Estimated by a model fitted to DFT

1. I4/mcm Ta2Si(101) on Pnma PbBr2(001): ML-predicted r2SCAN+rVV10 (remark: this method failed a lab check: work of separation) work of separation W_sep 1.25 J/m²
2. Fd-3m YPt2(110) on Pm-3m ScPt(110): ML-predicted r2SCAN+rVV10 work of separation W_sep 3.07 J/m²
3. P4/mmm MnIr(112) on P6/mmm YCu5(10-10): ML-predicted r2SCAN+rVV10 work of separation W_sep 3.41 J/m²
4. hexagonal GaS(0001) with a L12 HfIr₃(111) overlayer: ML-predicted r2SCAN+rVV10 (remark: this method failed a lab check: work of separation) work of separation W_sep 1.21 J/m²
5. I-42d AgInS2(110) on Fm-3m CrN(100): ML-predicted r2SCAN+rVV10 work of separation W_sep 0.86 J/m²
6. tetragonal SnO₂(101) with an orthorhombic YSi(010) overlayer: ML-predicted r2SCAN+rVV10 (remark: this method failed a lab check: work of separation) work of separation W_sep 3.2 J/m²
7. Fm-3m Co2MnGe(110) on P-4m2 InGaP2(112) [zincblende (110)]: ML-predicted r2SCAN+rVV10 (remark: this method failed a lab check: work of separation) work of separation W_sep 2.32 J/m²
8. trigonal AgScSe₂(101̄0) with a tetragonal NbTe₄(100) overlayer: ML-predicted r2SCAN+rVV10 (remark: this method failed a lab check: work of separation) work of separation W_sep 0.29 J/m²
9. rhombohedral Bi₃Se₄(0001) with a cubic TaN(100) overlayer: ML-predicted r2SCAN+rVV10 work of separation W_sep 1.77 J/m²
10. orthorhombic Cu₃Ge(100) with a tetragonal Sn(110) overlayer: ML-predicted r2SCAN+rVV10 work of separation W_sep 1.67 J/m²
11. P63/mmc Ta2AlC(0001) on R-3m CuInO2(11-20): ML-predicted r2SCAN+rVV10 (remark: this method failed a lab check: work of separation) work of separation W_sep 3.51 J/m²
12. orthorhombic Pd₃S(001) with an orthorhombic YSi(111) overlayer: ML-predicted r2SCAN+rVV10 work of separation W_sep 3.02 J/m²
13. Fd-3m ZrMo2(111) on P6422 TaSi2(0001): ML-predicted r2SCAN+rVV10 work of separation W_sep 5.18 J/m²
14. trigonal HfS₂(0001) with a scheelite-type CaZnF₄(112) overlayer: ML-predicted r2SCAN+rVV10 work of separation W_sep 0.29 J/m²
15. orthorhombic Sr₂SnS₄(010) with a fcc Cu(100) overlayer: ML-predicted r2SCAN+rVV10 (remark: this method failed a lab check: work of separation) work of separation W_sep 0.91 J/m²
16. monoclinic CuAl(001) with a fcc Rh(111) overlayer: ML-predicted r2SCAN+rVV10 work of separation W_sep 4.31 J/m²
17. cubic Fe₃O₄(100) with a cubic LaS(100) overlayer: ML-predicted r2SCAN+rVV10 work of separation W_sep 1.93 J/m²
18. tetragonal Ca₃BN₃(110) with a trigonal GeO₂(101̄0) overlayer: ML-predicted r2SCAN+rVV10 work of separation W_sep 1.81 J/m²
19. cubic PbS(110) with a tetragonal AgGaS₂(101) overlayer: ML-predicted r2SCAN+rVV10 work of separation W_sep 0.76 J/m²
20. F-43m YPtSb(110) on Fm-3m NaF(100): ML-predicted r2SCAN+rVV10 work of separation W_sep 0.63 J/m²
21. Ir(111)/Ta₂C(011̄2) (anti-CdI2 structure): ML-predicted r2SCAN+rVV10 (remark: this method has passed no lab check, and failed one on pairs that react) work of separation W_sep 4.77 J/m²
22. W(110)/Mo₅Si₃(101) (W5Si3 structure): ML-predicted r2SCAN+rVV10 (remark: this method has passed no lab check, and failed one on pairs that react) work of separation W_sep 4.99 J/m²
23. cubic TmMg(110) with a rhombohedral Sb(0001) overlayer: ML-predicted r2SCAN+rVV10 work of separation W_sep 1.53 J/m²
24. Sb(0001) on HfO2(001) (tetragonal zirconia structure): ML-predicted r2SCAN+rVV10 (remark: this method failed a lab check: a work of adhesion's change between two substrates) work of separation W_sep 0.33 J/m²
25. rhombohedral Zr₃O(0001) with an orthorhombic BaAg₂(011) overlayer: ML-predicted r2SCAN+rVV10 work of separation W_sep 1.87 J/m²
26. I4/mmm WSi2(101) on Fd-3m LaMg2(110): ML-predicted r2SCAN+rVV10 work of separation W_sep 2.92 J/m²
27. P63mc MoN(10-10) on P21/m HfTe3(001): ML-predicted r2SCAN+rVV10 work of separation W_sep 1.2 J/m²
28. perovskite NdScO₃(101) with an orthorhombic SrBi₂Ta₂O₉(100) overlayer: ML-predicted r2SCAN+rVV10 work of separation W_sep 1.96 J/m²
29. hexagonal HfB₂(0001) with a fluorite-type NiSi₂(111) overlayer: ML-predicted r2SCAN+rVV10 work of separation W_sep 4.22 J/m²
30. R-3m BaSiF6(11-20) on R-3m Sr2NI(0001): ML-predicted r2SCAN+rVV10 work of separation W_sep 0.2 J/m²
31. Fd-3m LiGa(111) on Pm-3m TaIr3(110): ML-predicted r2SCAN+rVV10 work of separation W_sep 3.8 J/m²
32. rock-salt NdSb(100) with a L21 Co₂FeAl(100) overlayer: ML-predicted r2SCAN+rVV10 work of separation W_sep 2.4 J/m²